# Neural-network predictions for real and hypothetical materials (not calculations)

We ran ML-r2SCAN meta-GGA on amorphous Mo54Sn46 oxide (remark: a learned potential made the glass) and found that its static dielectric constant is 12.8. When Al migration by the vacancy mechanism in PdAl5 (P6322) (path: the easiest) is calculated with ML-r2SCAN on a learned potential's paths, the migration barrier is 0.48 eV. When Sc4NiSn2 (I4/mmm) is calculated with ML-DFT (PBEsol), the bulk modulus is 77 GPa. When a dilute solid solution of tin in 3C-Ag is calculated with ML-r2SCAN meta-GGA, the heat of solution from its element is 0.04 eV.